Surrogate-model predictions

## film of Ag$_2$O(100) on cubic GeTe(100)
ML-predicted r2SCAN+rVV10 results
work of interfacial separation: 1.58 J/m²

## film of hexagonal BN(0001) on YNiBi(110)
ML-predicted r2SCAN+rVV10 results
work of interfacial separation: 0.36 J/m²

## film of Ti$_2$GaC(0001) on Sr$_3$SnO(100)
ML-predicted r2SCAN+rVV10 results
work of interfacial separation: 2.14 J/m²

## Pm-3m AuZn(111) on Imm2 Cu2SnTe3(101)
ML-predicted r2SCAN+rVV10 results
work of interfacial separation: 1.34 J/m²

## film of NbAs(103) on PrMg(110)
ML-predicted r2SCAN+rVV10 results
work of interfacial separation: 2.26 J/m²

## film of RhSi(110) on tetragonal PbTiO$_3$(100)
ML-predicted r2SCAN+rVV10 results
remark: this method failed a lab check: work of separation
work of interfacial separation: 1.27 J/m²

## film of Au(110) on HfGe$_2$(001)
ML-predicted r2SCAN+rVV10 results
work of interfacial separation: 2.16 J/m²

## Bi(0001) in contact with C49-type TiSi$_2$(111)
ML-predicted r2SCAN+rVV10 results
remark: this method has passed no lab check, and failed one on pairs that react
work of separation (WoS): 0.68 J/m²

## Li(110) in contact with HfC(001)
ML-predicted r2SCAN+rVV10 results
remark: this method has passed no lab check, and failed one on pairs that react
work of separation (WoS): 1.75 J/m²

## Co(0001) on TiC(001) (rock salt structure)
ML-predicted r2SCAN+rVV10 results
remark: this method has passed no lab check, and failed one on pairs that react
work of separation (WoS): 3.28 J/m²

## Ba(110) in contact with ReB$_2$(11$\bar{2}$0)
ML-predicted r2SCAN+rVV10 results
remark: this method has passed no lab check, and failed one on pairs that react
work of separation (WoS): 2.4 J/m²

## film of Li$_3$NbO$_4$(110) on GaAs(110)
ML-predicted r2SCAN+rVV10 results
work of interfacial separation: 0.54 J/m²